At the ML-GGA-PBEsol level, the zirconium manganese germanide ZrMnGe (No. 129) shows a resistivity at 300 K of 82 μΩ cm.